Surrogate-model predictions

## hexagonal Co (0001) on a B<sub>13</sub>C<sub>2</sub> (0001) substrate
surrogate r2SCAN+rVV10 results
W<sub>sep</sub>: 4.12 J m⁻²

## Pb (111) on an Ar (111) substrate
surrogate r2SCAN+rVV10 results
remark: this method failed a lab check: work of separation
W<sub>sep</sub>: 0.17 J m⁻²

## LaRu<sub>2</sub> (100) on a Sr<sub>2</sub>Sn (001) substrate
surrogate r2SCAN+rVV10 results
remark: this method failed a lab check: work of separation
W<sub>sep</sub>: 1.65 J m⁻²

## P63/mmc MoTe2(0001) on Pmmm KAuO2(001)
surrogate r2SCAN+rVV10 results
W<sub>sep</sub>: 0.22 J m⁻²

## CoSn (0001) on a CdTe (111)A substrate
surrogate r2SCAN+rVV10 results
remark: this method failed a lab check: work of separation
W<sub>sep</sub>: 1.52 J m⁻²

## YB<sub>2</sub> (10-11) on a trigonal GeO<sub>2</sub> (10-11) substrate
surrogate r2SCAN+rVV10 results
remark: this method failed a lab check: work of separation
W<sub>sep</sub>: 3.11 J m⁻²

## A15 W (110) on a PdAs<sub>2</sub> (110) substrate
surrogate r2SCAN+rVV10 results
W<sub>sep</sub>: 3.8 J m⁻²

## Mg (0001) on a SrZn<sub>2</sub>As<sub>2</sub> (10-11) substrate
surrogate r2SCAN+rVV10 results
remark: this method failed a lab check: work of separation
W<sub>sep</sub>: 0.69 J m⁻²

## Nb<sub>3</sub>Pt (111) on a CuCl (111)A substrate
surrogate r2SCAN+rVV10 results
remark: this method failed a lab check: work of separation
W<sub>sep</sub>: 2.66 J m⁻²

## V<sub>8</sub>N (110) on a Ti (10-10) substrate
surrogate r2SCAN+rVV10 results
W<sub>sep</sub>: 4.63 J m⁻²

## Ac (111) on a CaTi<sub>2</sub>O<sub>4</sub> (010) substrate
surrogate r2SCAN+rVV10 results
W<sub>sep</sub>: 1.98 J m⁻²

## Cmcm ZrSi2(001) on Pnma LaGaO3(001)
surrogate r2SCAN+rVV10 results
remark: this method failed a lab check: work of separation
W<sub>sep</sub>: 1.45 J m⁻²

## Os (0001) on a Sb<sub>2</sub>Te<sub>2</sub>Se (0001) substrate
surrogate r2SCAN+rVV10 results
remark: this method failed a lab check: work of separation
W<sub>sep</sub>: 1.52 J m⁻²

## SnSe<sub>2</sub> (0001) on an ε-GaSe (0001) substrate
surrogate r2SCAN+rVV10 results
W<sub>sep</sub>: 0.29 J m⁻²

## AgAlTe<sub>2</sub> (101) on an InF<sub>3</sub> (01-12) substrate
surrogate r2SCAN+rVV10 results
W<sub>sep</sub>: 1.06 J m⁻²

## YSi (111) on a Mo<sub>2</sub>GaC (10-12) substrate
surrogate r2SCAN+rVV10 results
W<sub>sep</sub>: 2.73 J m⁻²